BeTe (No. 186), fluorine at the tellurium position by an ML model of the study of a defect (r²SCAN+rVV10, against HSE06's band edges) (remark: further charges may be stable) → defect formation energy E_f (EF at midgap, most favorable chemical potentials) 3.0 eV
CaNi2P2 (P4/nmm) by ML-r²SCAN → unscreened plasma frequency 4.2 eV
V3Ag/HfO2 gate stack by ML-r²SCAN (remark: a learned potential made the glass) → unrelaxed W_sep 1.8 J/m²
β-AlIn0.25Ga0.75O3/β-In0.25Ga1.75O3 on β-Al1.5In0.25Ga0.25O3(001) by an ML model of a dielectric-dependent hybrid+SOC (remark: this method failed a lab check) → CBM of the second layer relative to the first layer -0.7 eV
Sr3ScAs4 (Amm2) by ML-PBEsol+SOC → bulk resistivity at room temperature 59 μΩ cm
Cr2ScYO6 (No. 146) by ML-HSE06 → estimated band gap Eg 4.5 eV
a-(In2O3)0.57(SnO2)0.264(Ga2O3)0.083(ZnO)0.083 by ML-r²SCAN (remark: a learned potential made the glass) → εs 16
GaSr2N3 (No. 15), nitrogen on the gallium site by ML-HSE06 (remark: further charges may be stable) → transition level ε(-/0) measured from the VBM 1.9 eV
PbCa2S3 (No. 63) by ML-r²SCAN and r²SCAN+rVV10 → high-frequency relative permittivity 7.1
Cu6Ce2Sr2K3As3S15 (No. 2) by ML-HSE06 → high-frequency relative permittivity 5.5
Ti3Co2O8 (No. 212), oxygen vacancy diffusion, ion charge: -2, path: the easiest by ML-HSE06 on a learned potential's paths → migration energy 0.8 eV
WRb4O5 (No. 79) by ML-r²SCAN → shear modulus μ 14 GPa
AuCuF6 (No. 148) by ML-r²SCAN+U and HSE06 → high-frequency relative permittivity 9
ZnTe (111)B (F-43m)/PtS (112) (P4_2/mmc) junction, coincidence cell 2 by ML-r²SCAN+rVV10 with HSE06 band edges → VBM of the film relative to the substrate 0.1 eV
Ag0.5Na0.5TaO3/KTaO3 heterostructure, pseudomorphic on K0.5Ag0.5SbO3(001) by an ML model of a dielectric-dependent hybrid+SOC (remark: this method failed a lab check) → CBM of the second layer relative to the first layer -0.3 eV
Mg0.3125Hg0.6875S/CdSe0.375S0.625 heterostructure, pseudomorphic on CdS(001) by ML-HSE06+SOC (remark: this method failed a lab check) → CBM of the second layer relative to the first layer 0.4 eV